Predictions of a model fitted to DFT:

| Crystal | Space group | Theory | Remark | Result |
|---|---|---|---|---|
| amorphous Si0.79Pb0.21O1.79 | - | ML-r2SCAN+rVV10 | a learned potential made the glass | mean bond length 1.84 Å |
| α-Cr2O3(10-11) with an orthorhombic ZrGe2(010) overlayer | - | ML-r2SCAN+rVV10 | - | shortest distance across 2.1 Å |
| Be12CON6 | R-3 | ML-DFT (r2SCAN) | - | highest phonon frequency 1071 cm-1 |
| MgMoC2(015) | Pnma | ML-DFT (r2SCAN) | - | tensile surface stress averaged over directions 0.1 N/m |
| orthorhombic BaZnOS(001) with a tetragonal SnO2(101) overlayer | - | ML-r2SCAN+rVV10 | - | interface dipole 1.4 eV |
| ordered Li0.5Rb1.5RuO3 | C2/m | ML-DFT (r2SCAN) | - | zero point energy 53 meV/atom |
| Cs2CuCrS4 | P31m | ML-r2SCAN+rVV10 shifted to the HSE06 gap | - | onset of direct absorption at 10 per μm 1.6 eV |
| Fr2Ba3LuAgI9Cl3 | Fm-3m | ML-r2SCAN+rVV10 shifted to the HSE06 gap | - | Abbe number 25 |
| Sr2MgIn3Zn4 | P-4m2 | ML-DFT (r2SCAN) | - | unscreened plasma energy of free electrons 5.4 eV |
| Ge2ZrO6 | C2/m | ML-r2SCAN+U | - | elastic constant (C11) 288 GPa |
| Ca9HfP2O13 | C2/c | ML-r2SCAN with spin–orbit coupling | - | valence spin splitting 0.0 meV |
| BaTb2O4 | Pnma | ML-r2SCAN shifted to the HSE06 gap | - | refractive index at 589 nm 2.0 |